At the ML-DFT-r2SCAN level, SrMg2Ag3 (Cmcm) shows a Drude plasma frequency of 4.51 eV.
According to ML-DFT-r2SCAN, orthorhombic Ga₇Zn₂Mg (Cmmm, #65) has a Drude plasma frequency of 7.27 eV.
According to ML-DFT-r2SCAN, tetragonal Ni₂Rh₂Ca (I4/mmm, #139) has a Drude plasma frequency of 4.04 eV.
According to ML-DFT-r2SCAN, triclinic Ag₆Al₂Mg₃La₁₄Ca₃ (P1, #1) has a Drude plasma frequency of 1.46 eV.
At the ML-DFT-r2SCAN level, tetragonal In₇AuBa₂ (P4mm, #99) shows a Drude plasma frequency of 4.13 eV.
At the ML-r2SCAN+rVV10 level, CsInBr (R-3m) shows a Drude plasma frequency of 0.59 eV.
According to ML-DFT-r2SCAN, Sc6Mn2Bi (Immm) has a Drude plasma frequency of 1.36 eV.
According to ML-DFT-r2SCAN, tetragonal AlLaAu₂Sc (P4/nmm, #129) has a Drude plasma frequency of 3.35 eV.
According to ML-DFT-r2SCAN, monoclinic Ir₄Ni₈PaHfF₂ (Cm, #8) has a Drude plasma frequency of 2.32 eV.
At the ML-DFT-r2SCAN level, triclinic Cu₂TiLa (P1̄, #2) shows a Drude plasma frequency of 2.21 eV.
At the ML-DFT-r2SCAN level, orthorhombic AlZnSr (Pnma, #62) shows a Drude plasma frequency of 3.49 eV.
According to ML-DFT-r2SCAN, trigonal W₂TaHf (P3m1, #156) has a Drude plasma frequency of 5.06 eV.
According to ML-DFT-r2SCAN, In4AsSbN (Cmcm) has a Drude plasma frequency of 3.68 eV.
At the ML-r2SCAN+rVV10 level, trigonal Cr₂PtTe₆ (P3̄1m, #162) shows a Drude plasma frequency of 3.09 eV.
According to ML-DFT-r2SCAN, tetragonal ZnInMg₂ (P4/mmm, #123) has a Drude plasma frequency of 9.11 eV.
According to ML-r2SCAN+rVV10, rhombohedral GaAcN (R3̄m, #166) has a Drude plasma frequency of 1.21 eV.
At the ML-DFT-r2SCAN level, tetragonal PtGaTa₄Y₈ (P4/mmm, #123) shows a Drude plasma frequency of 2.40 eV.
At the ML-DFT-r2SCAN level, orthorhombic Mn₄Zn₂Au₂La₃ (Immm, #71) shows a Drude plasma frequency of 2.18 eV.
According to ML-DFT-r2SCAN, orthorhombic Au₅Pt₃Mo₅Ag₄V₆ (Cmcm, #63) has a Drude plasma frequency of 2.95 eV.
At the ML-DFT-r2SCAN level, tetragonal Ni₄Fe₃Co (I4/mmm, #139) shows a Drude plasma frequency of 6.54 eV.
According to ML-DFT-r2SCAN, monoclinic Zn₈Rh₃ (C2/m, #12) has a Drude plasma frequency of 4.77 eV.
At the ML-DFT-r2SCAN level, tetragonal Al₄YLa₃Ba₂ (P4/nmm, #129) shows a Drude plasma frequency of 2.08 eV.
At the ML-DFT-r2SCAN level, Zr12Fe6Zn (Im-3) shows a Drude plasma frequency of 2.07 eV.
At the ML-DFT-r2SCAN level, CaLa6SnTe3N3 (Pmmm) shows a plasma energy ħω_p (r2SCAN) of 2.42 eV.
At the ML-DFT-r2SCAN level, tetragonal Gd₇Ho₇Te₄Au₄ (I4/mmm, #139) shows a Drude plasma frequency of 2.23 eV.
At the ML-DFT-r2SCAN level, tetragonal MnGa₃Ag₄GeSb₂Au₃ (I4/mmm, #139) shows a Drude plasma frequency of 5.35 eV.
At the ML-DFT-r2SCAN level, tetragonal InPd₄Ca₂Si₃ (P4̄m2, #115) shows a Drude plasma frequency of 5.06 eV.
According to ML-DFT-r2SCAN, monoclinic Ni₃MgY₃ (C2/m, #12) has a Drude plasma frequency of 2.67 eV.
At the ML-DFT-r2SCAN level, YMg3Al6Fe2 (Fd-3m) shows a Drude plasma frequency of 2.23 eV.
At the ML-DFT-r2SCAN level, LaFeCoTc2 (I-42m) shows a Drude plasma frequency of 2.78 eV.
According to ML-DFT-r2SCAN, monoclinic Pt₂Co₂In₅Ca₆ (C2/m, #12) has a Drude plasma frequency of 2.41 eV.
According to ML-DFT-r2SCAN, orthorhombic SnZn₃Ag₄ (Immm, #71) has a Drude plasma frequency of 7.16 eV.